Machine-learning estimates, not calculations

Q: What does estimated r2SCAN+rVV10 give for P63/mmc La(0001) on Pnma NiGe(101)?
A: The work of separation per unit area is 3 J/m2.

Task: estimate the estimated r2SCAN+rVV10 result for a beryllium(0001)/palladium(111) junction.
Answer: work of separation per unit area 4.77 J/m2

Q: What does estimated r2SCAN+rVV10 give for a thorium monoselenide (100)/cobalt monogermanide (001) junction?
A: The work of separation per unit area is 2.84 J/m2.

Q: What does estimated r2SCAN+rVV10 give for an aluminum diboride (10-12)/strontium(0001) junction?
A: The work of separation per unit area is 2.09 J/m2.

Q: What does estimated r2SCAN+rVV10 give for a zirconium disilicide (010)/cobalt aluminide (110) junction?
A: The work of separation per unit area is 3.94 J/m2.

Q: What does estimated r2SCAN+rVV10 give for P63/mmc AuSn(0001) on Cmcm CaAg(001)?
A: The work of separation per unit area is 2.34 J/m2.

Task: estimate the estimated r2SCAN+rVV10 result for Fm-3m Th(111) on P63/mmc Ta2GaC(0001).
Answer: work of separation per unit area 3.65 J/m2

Task: estimate the estimated r2SCAN+rVV10 result for a scandium diboride (0001)/RbErS2(0001) junction (remark: this method failed a lab check: work of separation).
Answer: work of separation per unit area 0.57 J/m2

Q: What does estimated r2SCAN+rVV10 give for a neodymium scandate (001)/Ba3As2O8(01-12) junction?
A: The work of separation per unit area is 1.38 J/m2.

Task: estimate the estimated r2SCAN+rVV10 result for a calcium metaantimonate (10-12)/Zr3GeO8(001) junction.
Answer: work of separation per unit area 1.55 J/m2

Q: What does estimated r2SCAN+rVV10 give for Pm-3m LaPd3(100) on Fd-3m Si(100) (remark: this method failed a lab check: work of separation)?
A: The work of separation per unit area is 3.49 J/m2.

Q: What does estimated r2SCAN+rVV10 give for an iron(110) coating on magnesium aluminate (001) (spinel type) (remark: this method failed a lab check: a work of adhesion's change between two substrates)?
A: The interface separation energy is 1.08 J/m2.

Q: What does estimated r2SCAN+rVV10 give for a tetrapalladium sulfide (001)/lead telluride (100) junction (remark: this method failed a lab check: work of separation)?
A: The work of separation per unit area is 1.94 J/m2.

Task: estimate the estimated r2SCAN+rVV10 result for a sodium(110)/cubic cadmium selenide (110) junction (remark: this method failed a lab check: work of separation).
Answer: work of separation per unit area 0.84 J/m2

Task: estimate the estimated r2SCAN+rVV10 result for a TiRu(111)/ditantalum silicide (112) junction.
Answer: work of separation per unit area 4.43 J/m2

Task: estimate the estimated r2SCAN+rVV10 result for a lithium peroxide (0001)/zinc metasilicate (100) junction.
Answer: work of separation per unit area 2.23 J/m2